Source of all values: a machine-learned model estimating the named method's output, not calculations or measurements. Some random noise has been added.

Note that the estimated HSE06 sequential binding energy (energy with which the preformed neutral cluster holds one further neutral interstitial) for a single Zn interstitial trapped by a vacancy whose nearest neighbours include one B in Si (Fd-3m) is 5.0 eV.
Turning to Ta(110) deposited over 4.3e14 atoms/cm² of Cl on TiB(101) (FeB structure) (remark: this method has passed no lab check, and failed one on pairs that react), the estimated r2SCAN+rVV10 relaxed interfacial work of separation amounts to 3.29 J/m2.
The solute segregation energy (energy with the dopant at its preferred interface site less that with it in the semiconductor) that estimated r2SCAN assigns to an interstitial H atom at the buried interface of ScPt3-covered Si(111) (remark: an idealized interface) is -0.7 eV.
Estimated defect-pair binding energy (all species neutral, positive for attraction) for ZrSiO4 (I41/amd) containing Cd occupying one Zr site and Ag at an interstitial site as nearest neighbours (estimated HSE06): about 6.1 eV.
At the estimated HSE06 level, the pairwise binding energy for substitutional H on the Ge site next to the Pd_i defect in SiGe, ordered as zinc blende (the real alloy is random) (remark: all defects neutral) is 3.18 eV.
In the estimated r2SCAN description of Pd(001)/M′-fergusonite-type YTaO4(010) with 2.8 atoms of Cl per square nanometre between film and substrate (remark: not checked against measurements), the relaxed adhesion energy (work per area to split the interface, minimized over which surface keeps the impurity) is 0.0 J/m².
In the estimated r2SCAN description of one Ag atom in an interstitial position placed at the PtAl2 (relaxed from COD 9009032)-on-Ge(001) interface (remark: an idealized interface), the bulk-to-interface segregation energy is -1.7 eV.
Next is the first-neighbour pair formed by the La-on-Sn substitution and the F interstitial in SnO, where estimated HSE06 puts the pair binding strength (energy by which the neutral pair lies below its separate neutral constituents) at 1.44 eV.
We consider an overlayer of La(001) on wurtzite-type GaN(11-20) with C at 7.9 atoms per nm² at the buried interface (remark: not checked against measurements), for which the estimated r2SCAN interfacial work of separation (both surfaces relaxed, impurity retained by the one that binds it more strongly) is 1.1 J/m².
